Learned estimates of DFT results for possibly hypothetical materials.

GeTeSe in Pna21 by ML-GW (G0W0@r2SCAN) → estimated band-gap energy 1.71 eV
junction between InAlAs (6.25% In) and In0.8125Al0.1875As0.6875Sb0.3125, (001) orientation, at the in-plane lattice constant of GaSb by ML-HSE06 + spin-orbit coupling (remark: this method failed a lab check) → valence band step from the second layer to the first layer -0.38 eV